Approximate values from a learned model for known or invented materials (not calculations).

With ML-r²SCAN, we obtain for K3NbO4 in No. 2 a predicted band-gap energy of 4.41 eV.

With ML-r²SCAN with HSE06 band edges, we obtain for YAg on top of AlAs (001) (remark: this method failed a lab check) an electron barrier height of 0.39 eV.